These notes report only estimates from a machine-learned model of what the named methods would give, not calculations or measurements. Some random noise has been added.

For C on a host lattice site where Pd2As (relaxed from COD 9012381) meets Si(001) (remark: an idealized interface), surrogate r2SCAN gives the minimum segregation energy (interface minus semiconductor interior, at the most favourable site) as -0.5 eV.
Note that the surrogate HSE06 complex binding energy (sum of the two neutral formation energies minus that of the neutral pair) for substitutional Y on the Ge site adjacent to the N_i defect in GeO2 (P42/mnm) is 1.24 eV.
Note that the surrogate HSE06 complex binding energy (sum of the two neutral formation energies minus that of the neutral pair) for one Ti atom in place of a host Te atom as a nearest neighbour of substitutional Ge on the Te site in monolayer MoTe2 is 1.1 eV.
Based on surrogate HSE06, the binding energy (neutral pair relative to its separate neutral parts, positive if bound) for the nearest-neighbour pair of an interstitial Mo atom and a vacancy in silicon is estimated at 2.6 eV.
Turning to an interstitial Cu atom at the Pt2Ge/Si(111) interface (remark: an idealized interface), the surrogate r2SCAN best-site segregation energy amounts to -1.6 eV.
According to surrogate r2SCAN, the segregation energy per atom (most stable interface position minus a position inside the semiconductor) for an extra vanadium atom between lattice sites in the interfacial region of Sn (white tin)/Ge(111) (remark: an idealized interface) equals about -2.66 eV.
System: the B interstitial and the Sb_O substitutional defect in adjacent positions in the Ga2O3 lattice; functional: surrogate HSE06; pair binding energy (energy of the isolated neutral defects minus that of the neutral pair): 0.3 eV.
The short answer is that the surrogate HSE06 defect-defect binding energy for a defect pair in monolayer MoTe2 with one Au atom adsorbed on the sheet next to one Au atom adsorbed on the sheet (remark: all defects neutral) is 1.5 eV.
Modelling a complex of one vacancy and three Zn and one In on adjoining lattice sites in Si with surrogate HSE06, one finds that the cluster binding energy (isolated neutral vacancy and dopants minus the neutral cluster) is 6.6 eV.
Using surrogate r2SCAN, we find that the relaxed adhesion energy (work per area to split the interface, minimized over which surface keeps the impurity) for the Ag(111)-on-orthorhombic perovskite-type LaGaO3(010) interface carrying 12.1 atoms/nm² of H (remark: not checked against measurements) is 0.5 J/m².
Surrogate HSE06 predicts the binding energy (neutral pair relative to its separate neutral parts, positive if bound) for the nearest-neighbour configuration of Ta at an interstitial site and one Cl atom in place of a host O atom in bixbyite In2O3 to be about -1.2 eV.
